At the ML-r²SCAN level, the (2 1 1) facet of Ba2TiRuO6 [Fm-3m] shows a surface energy γ of 1.26 J/m2.
At the ML-r²SCAN level, crystalline MgMo on amorphous HfO2, with 2 interfacial O atoms per nm² (remark: a learned potential made the glass; this method failed a lab check) shows a metal gate effective work function of 3.58 eV.
At the ML-r²SCAN+rVV10 level, P4/nmm LaCuOS(001) on P-62m TaN(11-20) (remark: this method failed a lab check) shows a work per unit area to separate the interface into two free surfaces of 1.43 J/m2.
At the ML-HSE level, BaSrSi4O4N4 [P1] shows a clamped-ion dielectric permittivity ε(∞) of 3.29.
According to ML-HSE06 with spin–orbit coupling, a GaSb/In0.4375Ga0.5625As0.75Sb0.25 heterostructure, pseudomorphic on InP(001) (remark: this method failed a lab check) has a band offset VBM(first layer) − VBM(second layer) of 0.54 eV.
At the ML-DD-RSH-CAM level, B_Te in BaTe2 [I4/mcm] (remark: further charges may be stable) shows an acceptor ionization energy (0/-) of 0.71 eV.
At the ML-r²SCAN+rVV10 level, amorphous Si51C49 at 2.662 g/cm³ (remark: a learned potential made the glass) shows a tensile modulus of 260 GPa.
At the ML-HSE level, TlBi(SeO4)2 [R-3] shows an estimated bandgap energy of 4.61 eV.
At the ML-r²SCAN level, CdGa2Se2 [R-3m] shows an ε∞ (r2SCAN) of 9.3.
According to ML-HSEsol, K7TlPd4Cl24 [Fmm2] has an estimated bandgap energy of 2.13 eV.
At the ML-HSE level, Cl_O in K2Rb2NaLiV2O8 [P-1] (remark: further charges may be stable) shows a (+/0) defect level above the top of the valence band of 2.94 eV.
At the ML-r²SCAN+U and HSE06 level, CaAl4Cd3In4O16 [Pc] shows a clamped-ion dielectric permittivity ε(∞) of 3.65.